Surrogate-model predictions

[ML-r²SCAN+rVV10] Cmcm HfGe2(010) on Fm-3m ThGe(100): work of separation W_sep = 2.04 J m-2
[ML-r²SCAN+rVV10] HfO2(100) [Pca21]/PbF2(111) [Fm-3m]: work of separation W_sep = 1.18 J m-2
[ML-r²SCAN+rVV10] ScAl3(100) [Pm-3m]/Tc(0001) [P63/mmc]: work of separation W_sep = 4.08 J m-2
[ML-r²SCAN+rVV10] LiPb(11-20) [R-3m]/InS(100) [Pnnm] (remark: this method failed a lab check: work of separation): work of separation W_sep = 0.52 J m-2